Estimates for ideal, clean interfaces

When a Ni3P(110) (I-4)/ZrRu(100) (Pm-3m) stack is calculated with ML-r2SCAN+rVV10, the work of separation (WoS) is 3.89 J/m².
We ran ML-r2SCAN+rVV10 on Fd-3m MgCu2(100) on P42/mnm MnF2(100) (remark: this method failed a lab check: work of separation) and found that its work of separation (WoS) is 1.49 J/m².
We ran ML-r2SCAN+rVV10 on a ZnAs(001) (Pbca)/PbS(100) (Fm-3m) stack and found that its work of separation (WoS) is 0.46 J/m².
We ran ML-r2SCAN+rVV10 on MgWO4(010) with a Tl(0001) overlayer (remark: this method failed a lab check: a work of adhesion's change between two substrates) and found that its interfacial cleavage energy is 0.42 J/m².